formula  symmetry  functional  predicted least direct gap [eV]
tetragonal Ba2Ag2TeSF2  No. 99  ML-r²SCAN  1.77
BaSrGdBiO6  P-1  ML-HSE  3.59
rhombohedral SnS2F12  No. 148  ML-HSE06+D3  6.41
trigonal Pb2Sc2Se2S3  No. 164  ML-HSE  2.02
ZnCoHf(PO4)3  R3c  ML-HSE  3.01
orthorhombic BaCaMgSbP  No. 36  ML-HSE  1.35
trigonal Tl2SnAs2S6  No. 164  ML-HSE  1.50
monoclinic CsRb2GaO3  No. 12  ML-HSE  4.20
cubic Al4Si3S12  No. 221  ML-r²SCANh  2.76
tetragonal Au4Si3O12  No. 122  ML-HSE  3.37
MnLa2WO8  Cmmm  ML-HSE  2.55
BaLaSiO3N  Pnma  ML-HSE  4.26
monoclinic Mn(ZrO3)2  No. 14  ML-HSE  3.59
monoclinic MnF4 (manganese tetrafluoride)  No. 14  ML-HSE  4.37
Hf5P2N3F5  R-3m  ML-r²SCAN+rVV10  1.47
triclinic C6H3ClF5N  No. 2  ML-HSE  5.00